Values estimated by a neural network for real and hypothetical materials (not first-principles results)

ML-r2SCAN+U shifted to the HSE06 gap run on KRbMg2Cd2Cl2O12 [P312] finished: refractive-index anisotropy at 589 nm = 0.0125
ML-r2SCAN shifted to the HSE06 gap run on Ba2CuUO6 [I4/mmm] finished: refractive-index anisotropy at 589 nm = 0.114
ML-r2SCAN+rVV10 shifted to the HSE06 gap run on SnI4 [Ccce] finished: refractive-index anisotropy at 589 nm = 0.161
ML-r2SCAN+rVV10 shifted to the HSE06 gap run on BaMg(SeO3)2 [P2_1/c] finished: refractive-index anisotropy at 589 nm = 0.082
ML-r2SCAN+rVV10 shifted to the HSE06 gap run on Na2CuAlP2 [Ibam] finished: refractive-index anisotropy at 589 nm = 0.35
ML-r2SCAN+U shifted to the HSE06 gap run on NaLiMo2F10 [P-1] finished: refractive-index anisotropy at 589 nm = 0.082
ML-r2SCAN shifted to the HSE06 gap run on Li2AgTiF8 [Cmmm] finished: refractive-index anisotropy at 589 nm = 0.29
ML-r2SCAN+rVV10 shifted to the HSE06 gap run on Na9Sn3Po2Ru2Br27 [P-1] finished: refractive-index anisotropy at 589 nm = 0.29
ML-r2SCAN+rVV10 shifted to the HSE06 gap run on Au10H4Cl2N4S4 [P21/c] finished: refractive-index anisotropy at 589 nm = 0.40
ML-r2SCAN shifted to the HSE06 gap run on K3LuF6 [P2_1/c] finished: refractive-index anisotropy at 589 nm = 0.0021
ML-r2SCAN shifted to the HSE06 gap run on Ba6Ca4Ti5O20 [R-3m] finished: refractive-index anisotropy at 589 nm = 0.054
ML-r2SCAN+U shifted to the HSE06 gap run on KLiCoO3 [Cmcm] finished: refractive-index anisotropy at 589 nm = 0.93
ML-r2SCAN+rVV10 shifted to the HSE06 gap run on Rb2NaGa2Sb2As [Amm2] finished: refractive-index anisotropy at 589 nm = 1.06
ML-r2SCAN shifted to the HSE06 gap run on Ca3Tm2Cr3S2O13 [I4_1/a] finished: refractive-index anisotropy at 589 nm = 0.0210
ML-r2SCAN+U+rVV10 shifted to the HSE06 gap run on V2O5 [Pmmn] finished: refractive-index anisotropy at 589 nm = 0.26
ML-r2SCAN+rVV10 shifted to the HSE06 gap run on C4H3KN2O4 [C2/c] finished: refractive-index anisotropy at 589 nm = 0.39